All results below come from a machine-learned surrogate that estimates what the named method would give; none is a calculation or measurement. Some random noise has been added.

Going by ML-estimated DFT (r2SCAN), the bulk-to-interface segregation energy for substitutional indium at the boundary between SiGe(100) and a film of CaGe (remark: an idealized interface) should be -0.9 eV.
If you need the relaxed work of separation (cost per unit area of detaching the film, with the impurity on the more favourable face) for TiAl(101) on TaB(111) with an amount of sulfur equivalent to 0.29 ML where the two meet (remark: this method has passed no lab check, and failed one on pairs that react), ML-estimated r2SCAN+rVV10 gives 2.33 J/m2.
For Ti(0001) on NbO(110) with carbon at an areal density of 7.3 nm^-2 where the two meet (remark: not checked against measurements), the ML-estimated DFT (r2SCAN) relaxed work of separation (cost per unit area of detaching the film, with the impurity on the more favourable face) is 3.66 J/m2.
If you need the dopant segregation energy (positive if the dopant prefers the semiconductor interior to every interface site) for the Ga_Si substitutional defect at the plane of contact between ScAg (relaxed from COD 1509537) and Si(110) (remark: an idealized interface), ML-estimated DFT (r2SCAN) gives -1.3 eV.
The value we adopt for the ML-estimated DFT (r2SCAN) dopant segregation energy (positive if the dopant prefers the semiconductor interior to every interface site) of the Sn_Si substitutional defect at the interface of V3Si on Si(110) (remark: an idealized interface) is 0.1 eV.
